Rough figures, taken from calculations and perturbed at random

Q: What does approximate HSE give for the Li_Zn-V_Zn associate in wurtzite ZnO (P6₃mc, hexagonal)?
A: The (2-/3-) triple acceptor level above the valence band is 2.15 eV.

Q: What does approximate HSE give for the Cl_Se-V_Se associate in 2H-WSe₂ (P6₃/mmc, hexagonal)?
A: The (0/-) acceptor level above the valence band is 1.25 eV.

Q: What does approximate HSE give for Sr on Hf's site next to a vacancy of O in HfZrO4 (Pc) (an ordered alloy) (remark: the host may rearrange around Sr_Hf–v_O(+2))?
A: The (2+/0) transition level above the valence band is 0.13 eV.

Q: What does approximate HSE give for a V_Si center in diamond cubic Si (remark: the host may rearrange around v_Si(-2))?
A: The (-/2-) double acceptor level above the valence band is 0.63 eV.

Task: estimate the approximate HSE result for the O_N-Zr_Al associate in w-AlN.
Answer: (2+/+) double donor level above the valence band 3.77 eV

Task: estimate the approximate HSE result for B on C's site next to N on C's site in 3C-SiC (F-43m).
Answer: (+/0) donor level above the valence band 0.34 eV

Q: What does approximate HSE give for Mg on Hf's site next to N on O's site in monoclinic HfO2 (P21/c)?
A: The (0/3-) transition level above the valence band is 2.97 eV.

Q: What does approximate HSE give for Ge on Al's site next to a vacancy of O in α-Al2O3 (R-3c) (remark: Ge_Al–v_O can rearrange into a lower defect)?
A: The (3+/+) transition level above the valence band is 1.87 eV.

Q: What does approximate HSE give for the Si_In-Zn_In associate in bixbyite In₂O₃ (Ia-3, cubic) (remark: the host may rearrange around Si_In–Zn_In(+2))?
A: The (2+/+) double donor level above the valence band is 0.6 eV.

Q: What does approximate HSE give for the Mg_C-Sn_C associate in cubic diamond (C)?
A: The (-/2-) double acceptor level above the valence band is 5.57 eV.

Q: What does approximate HSE give for the Sc_Zr-Sc_Zr associate in monoclinic ZrO₂ (P2₁/c, monoclinic)?
A: The (0/2-) transition level above the valence band is 1.07 eV.

Task: estimate the approximate HSE result for the Fe_Ga-Mg_Ga associate in alpha-GaN.
Answer: (0/-) acceptor level above the valence band 0.32 eV

Task: estimate the approximate HSE result for a N_O center in rock-salt MgO.
Answer: (+/0) donor level above the valence band 1.3 eV

Q: What does approximate HSE give for the Al_Ge-Y_Ge associate in quartz-type GeO₂ (remark: Al_Ge–Y_Ge can rearrange into a lower defect; the host may rearrange around Al_Ge–Y_Ge(+2))?
A: The (2+/0) transition level above the valence band is 0.44 eV.

Task: estimate the approximate HSE result for Be on Ga's site next to a vacancy of O in β-Ga2O3 (C2/m).
Answer: (+/-) transition level above the valence band 3.24 eV

Task: estimate the approximate HSE result for the Ga_Sn-In_Sn associate in tetragonal rutile SnO₂ (remark: the host may rearrange around Ga_Sn–In_Sn(0)).
Answer: (0/-) acceptor level above the valence band 1.5 eV